A fitted model's guesses for real and hypothetical materials (not first-principles results).

an ML model of a dielectric-dependent hybrid+SOC predicts that the β-Al1.5In0.25Ga0.25O3–β-AlIn0.25Ga0.75O3 heterointerface, strained to β-Al0.5In0.25Ga1.25O3 (010) (remark: this method failed a lab check) has an electron barrier from the first layer into the second of -0.35 eV.
an ML model of a dielectric-dependent hybrid+SOC predicts that the SrSnO3–SrZrO3 heterointerface, strained to BaSnO3 (001) (remark: this method failed a lab check) has an electron barrier from the first layer into the second of 2.01 eV.
an ML model of a dielectric-dependent hybrid+SOC predicts that the LaAl0.25Lu0.75O3–KTaO3 heterointerface, strained to PbZr0.25Ge0.75O3 (001) (remark: this method failed a lab check) has an electron barrier from the first layer into the second of -3.20 eV.
an ML model of a dielectric-dependent hybrid+SOC predicts that the Ba0.5Pb0.5Hf0.75Ti0.25O3–Ba0.5Sr0.5Zr0.25Sn0.75O3 heterointerface, strained to KTaO3 (001) (remark: this method failed a lab check) has an electron barrier from the first layer into the second of 0.47 eV.
an ML model of a dielectric-dependent hybrid+SOC predicts that the KNbO3–Ba0.5Ca0.5HfO3 heterointerface, strained to BaTiO3 (001) (remark: this method failed a lab check) has an electron barrier from the first layer into the second of 2.73 eV.
an ML model of a dielectric-dependent hybrid+SOC gives β-In0.25Ga1.75O3/β-AlIn0.5Ga0.5O3 on β-Al1.25Ga0.75O3(010) (remark: this method failed a lab check) an electron barrier from the first layer into the second of 0.23 eV.
an ML model of a dielectric-dependent hybrid+SOC predicts that the KTaO3–BiSc0.5Lu0.5O3 heterointerface, strained to LaSc0.25In0.75O3 (001) (remark: this method failed a lab check) has an electron barrier from the first layer into the second of 0.69 eV.
an ML model of a dielectric-dependent hybrid+SOC predicts that the β-(Al0.25Ga0.75)2O3–β-Al0.5In0.25Ga1.25O3 heterointerface, strained to β-AlIn0.25Ga0.75O3 (001) (remark: this method failed a lab check) has an electron barrier from the first layer into the second of -0.21 eV.
an ML model of a dielectric-dependent hybrid+SOC gives the PbZrO3–Ba0.5Pb0.5SnO3 heterointerface, strained to PbHf0.25Sn0.75O3 (001) (remark: this method failed a lab check) an electron barrier from the first layer into the second of -1.38 eV.
an ML model of a dielectric-dependent hybrid+SOC predicts that the BaZr0.25Ge0.75O3–LaGaO3 heterointerface, strained to PbZr0.5Hf0.5O3 (001) (remark: this method failed a lab check) has an electron barrier from the first layer into the second of 1.70 eV.
an ML model of a dielectric-dependent hybrid+SOC predicts that the β-AlGaO3–β-Al0.75In0.5Ga0.75O3 heterointerface, strained to β-Ga2O3 (010) (remark: this method failed a lab check) has an electron barrier from the first layer into the second of -1.14 eV.
an ML model of a dielectric-dependent hybrid+SOC gives the LaInO3–KNbO3 heterointerface, strained to PrScO3 (001) (remark: this method failed a lab check) an electron barrier from the first layer into the second of -2.09 eV.
an ML model of a dielectric-dependent hybrid+SOC predicts that the NaTa0.5Sb0.5O3–KNbO3 heterointerface, strained to LaAl0.75Y0.25O3 (001) (remark: this method failed a lab check) has an electron barrier from the first layer into the second of -1.86 eV.
an ML model of a dielectric-dependent hybrid+SOC gives the BiLuO3–SrHf0.25Ti0.75O3 heterointerface, strained to BaSnO3 (001) (remark: this method failed a lab check) an electron barrier from the first layer into the second of -0.87 eV.
an ML model of a dielectric-dependent hybrid+SOC predicts that the Ba0.5Pb0.5HfO3–LaScO3 heterointerface, strained to BaHf0.25Ti0.75O3 (001) (remark: this method failed a lab check) has an electron barrier from the first layer into the second of 1.69 eV.
an ML model of a dielectric-dependent hybrid+SOC gives β-Al0.75In0.5Ga0.75O3/β-AlIn0.25Ga0.75O3 on β-AlIn0.5Ga0.5O3(−201) (remark: this method failed a lab check) an electron barrier from the first layer into the second of 0.32 eV.